Rough figures, taken from calculations and perturbed at random

* wurtzite GaN (P63mc), Ca in place of one Ga atom next to an In atom occupying a Ga site: approximate HSE06 binding energy (positive if they attract) (Fermi level at mid-gap) -0.34 eV
* 2H-AlN, Hf_Al-V_Al pair: approximate HSE06 transition level below conduction band (+1/0) 4.73 eV
* HfZrO4 (Pc), C atom occupying an O site next to a vacant O site, an ordered alloy: approximate HSE06 (remark: the host may rearrange around C_O–v_O(+8); C_O–v_O(+8) may not be converged; the host may rearrange around C_O(+6); C_O(+6) may not be converged) complex binding energy for total charge +8 -0.41 eV
* monoclinic ZrO2, Si_Zr-Y_Zr pair: approximate HSE06 binding energy evaluated at mid-gap 0.32 eV
* monoclinic HfO2 (P21/c), complex of a S atom occupying an O site and a H atom at an interstitial site: approximate HSE06 (remark: a level of S_O–H_i may be missing) fixed-charge binding energy for S_O(+2) + H_i(+1) → S_O–H_i(+3) 0.22 eV
* α-quartz SiO2, single Zr atom replacing Si as a nearest neighbour of Ga on the Si sublattice: approximate HSE06 (remark: the host may rearrange around Ga_Si–Zr_Si(+1)) +1/0 level, VBM-referenced 0.12 eV
* diamond cubic Si, Sb_Si-F_i complex: approximate HSE06 binding energy of the +2 complex -0.37 eV
* In0.5Ga0.5As, with In and Ga in alternate (001) planes (the real alloy is mostly random), complex of Si substituting for In and Sn in place of one In atom: approximate HSE06 equilibrium binding energy at the conduction band's bottom -0.24 eV
* α-Al2O3, -1 state of diffusing Cl interstitials: approximate r2SCAN (remark: In r2SCAN a form with the displaced host atom further from the guest, or the host further rearranged, lies up to 0.2 eV below the lowest compact form; The r2SCAN search in 270 sites also met a path whose top is at only about 0.8 eV) kinetic barrier to long-range diffusion (in all three dimensions) 1.4 eV
* 4H-SiC (P63mc), vacancy on the carbon site: approximate HSE06 ε(+1/0) measured down from the conduction band edge 1.42 eV
* beta-Si3N4 (P63/m), C_Si-V_Si pair: approximate HSE06 (remark: C_Si–v_Si(-4) may not be converged; C_Si–v_Si can rearrange into a lower defect; v_Si(-4) may not be converged; v_Si can rearrange into a lower defect) association energy for C_Si(0) + v_Si(-4) → C_Si–v_Si(-4) 1.1 eV
* argutite (GeO2), nearest-neighbour configuration of F occupying one O site and the F_O substitutional defect: approximate HSE06 binding energy (positive if they attract) (between neutral defects) 0.02 eV